Estimates, from a fitted model

For each compound: ML-estimated band gap [eV]; ML-estimated enthalpy of formation ΔH_f [eV/atom]; ML-estimated volume per atom [Å³ per atom]; ML-estimated high-frequency relative permittivity
Ga0.99Si0.01Se, 2.13 -0.9 24 7.4
AuSi2, 0.85 -0.03 17.7 17.7
RbHo0.2Gd0.8Se2, 3.01 -2.0 31 5.2
Ca0.8Cd0.2CO3 (R-3c), 5.68 -2.3 11.9 2.74
BrPTe, 1.84 -0.20 29 8.7
AsNaP2S6, 2.54 -0.50 23 5.2
CdMg2Mn2Te7Zn2, 2.22 -0.67 31 6.5
Cs2Ge(PSe3)2, 1.88 -0.65 32 5.4
Eu3Sb3.92P0.08S9, 1.30 -1.1 25 8.0
Br5KPb2, 3.47 -1.2 31 4.66
BiH2NaO7Si2, 3.99 -2.1 12.1 3.09
In2MgSe6Sn, 1.68 -0.73 27 7.0
Zn0.6Mn0.4GeN2, 2.70 -0.39 11.9 5.2
NbCu3Se0.15S3.85, 2.55 -0.71 20 5.6
Br3Ho6KNb2O22, 3.76 -2.5 14.2 3.78
AlHO4Zn2, 4.67 -2.2 11.5 2.77
P0.25V0.75O2, 1.32 -2.6 11.5 4.28
KP2S7Sc, 2.60 -1.0 24 4.75
Li2BaSiSe4, 3.21 -1.4 25 4.93
Li0.2Ag0.8AlSe2, 2.65 -0.8 24 5.4
Mg0.57Mn0.43SiN2, 3.90 -1.3 10.9 4.32
Ge2K2Se6Zn, 2.17 -0.8 28 5.2
Ag2Ce6S18Sn3Ti, 1.25 -1.6 23 7.6
Al4Ba9S2Se13, 2.90 -2.0 30 5.1
Al4Cu2Te7, 2.07 -0.52 28 7.4
C2CuN2O2 (P-1), 2.17 -0.21 13.2 3.32
Y1.6Ga0.4CuBiS5, 1.48 -1.3 22 8.3
Cd0.66Hg0.34Se, 0.87 -0.55 28 7.7
NdPOSe2, 1.83 -1.8 22 7.4
Ag2ZnSn0.43Ge0.57S4, 2.22 -0.48 22 6.0
La2S2Se, 2.64 -2.5 27 6.7
Al3RbS5, 4.27 -1.5 25 3.97